Estimated by a model fitted to DFT

With estimated DFT-HSE06, we obtain for the Re_Al–Re_Al pair in alpha-alumina (remark: shallow levels aren't counted) a transition level (5+/6+) above E_v of 0.5 eV.
With surrogate DFT-HSE06, we obtain for Ag on Zn's site next to Ge on Zn's site in wurtzite ZnO (space group P63mc) an E_bind for neutral defects (positive means attraction) of 2.31 eV.
Calculations on Te migration by the interstitial mechanism in ZnS (space group F-43m) (zinc-blende, charge 0) with estimated DFT-r2SCAN yield a migration barrier of 0.68 eV.
With surrogate DFT-HSE06, we obtain for La on Ga's site next to Sn on Ga's site in InGaZnO4 (space group P2/m) (an ordered alloy) (remark: shallow levels aren't counted) a double donor level (+/2+) above E_v of 0.07 eV.
With ML-predicted DFT-HSE06, we obtain for the In_Mo–C_Mo pair in molybdenite (molybdenum disulfide) (space group P6_3/mmc, no. 194) an E_bind for (C_Mo–In_Mo)′′ formed from C_Mo′ + In_Mo′ (positive means attraction) of 0.55 eV.
Calculations on the V_Zr–Ta_Zr pair in HZO (HfZrO4) (space group Pc, no. 7) (ordered alloy) with ML-DFT-HSE06 (remark: shallow levels aren't counted) yield a transition level (3-/-) above E_v of 1.79 eV.
Calculations on Ge on Si's site next to Sn on Si's site in beta-Si3N4 (space group P63/m) with ML-DFT-HSE06 yield an E_bind for (Ge_Si–Sn_Si)^{×} formed from Ge_Si^{×} + Sn_Si^{×} (positive means attraction) of -0.09 eV.
With estimated DFT-HSE06, we obtain for the Ti_Al–Fe_Al pair in w-aluminum nitride an E_bind for neutral defects (positive means attraction) of 1.01 eV.
Calculations on the Na_i–Nb_Ga pair in CuAu-I ordered As2GaIn (space group P-4m2, no. 115) (ordered alloy) with ML-predicted DFT-HSE06 (remark: shallow levels aren't counted) yield a transition level (+/3+) above E_v of 0.02 eV.
With ML-estimated DFT-r2SCAN, we obtain for Cd migration by the vacancy mechanism in SiC (space group F-43m) (3C, on C's site, paired with a vacancy of C, charge -4) a migration barrier of 4.85 eV.
With ML-DFT-HSE06, we obtain for the Zn_Si–As_O pair in disilicon dinitride oxide (Si2N2O) (space group Cmc2_1, no. 36) (remark: shallow levels aren't counted) a triple acceptor level (3-/2-) above E_v of 4.46 eV.
Calculations on Pd migration by the interstitial mechanism in WSe2 (space group P63/mmc) (bulk 2H, charge +1) with estimated DFT-r2SCAN yield a migration barrier of 0.82 eV.
With surrogate DFT-HSE06, we obtain for the Te_O–Na_Sn pair in romarchite (tin monoxide) an E_bind for (Na_Sn–Te_O)′ formed from Na_Sn′ + Te_O^{×} (positive means attraction) of 0.22 eV.
With surrogate DFT-HSE06, we obtain for the Nb_Hf–Ga_Hf pair in hafnium silicate (HfSiO4) (space group I4_1/amd, no. 141) (remark: shallow levels aren't counted) a transition level (4-/2-) below E_c of 0.47 eV.
With ML-estimated DFT-r2SCAN, we obtain for diffusion of interstitial arsenic in rhombohedral lithium tantalate (+3 charge state) a migration barrier of 1.85 eV.
With surrogate DFT-HSE06, we obtain for the Cl_Ge–Bi_Ge pair in diamond-cubic germanium (space group Fd-3m, no. 227) an E_bind for (Bi_Ge–Cl_Ge)^{•} formed from Bi_Ge^{•} + Cl_Ge^{×} (positive means attraction) of 1.12 eV.
With ML-DFT-HSE06, we obtain for the O_i–Na_Si pair in diamond cubic silicon (space group Fd-3m, no. 227) an E_bind for E_F at the VBM (positive means attraction) of 1.24 eV.
With ML-predicted DFT-HSE06, we obtain for K on Zr's site next to Mg on Zr's site in monoclinic ZrO2 (space group P21/c) an E_bind for (K_Zr–Mg_Zr)′ formed from K_Zr′ + Mg_Zr^{×} (positive means attraction) of 1.64 eV.
With ML-estimated DFT-HSE06, we obtain for the Si_C–N_C pair in diamond (carbon) an E_bind for E_F at midgap (positive means attraction) of 1.14 eV.
Calculations on the N_i–C_N pair in wurtzite gallium nitride with ML-predicted DFT-HSE06 yield an E_bind for (C_N–N_i)^{×} formed from C_N′ + N_i^{•} (positive means attraction) of 1.38 eV.
With ML-DFT-HSE06, we obtain for I migration by the interstitial mechanism in TiO2 (space group P42/mnm) (rutile, charge +1) a migration barrier of 1.21 eV.
With ML-estimated DFT-HSE06, we obtain for the K_i–F_O pair in alpha-quartz silica an E_bind for (F_O–K_i)′′ formed from F_O′ + K_i′ (positive means attraction) of 0 eV.
Calculations on B on Si's site next to Y on Zr's site in ZrSiO4 (space group I41/amd) with ML-estimated DFT-HSE06 (remark: shallow levels aren't counted) yield a double acceptor level (2-/-) below E_c of 4.81 eV.
With estimated DFT-HSE06, we obtain for the H_i–Na_Zn pair in cubic zinc selenide (remark: shallow levels aren't counted) a transition level (2-/0) above E_v of 2.28 eV.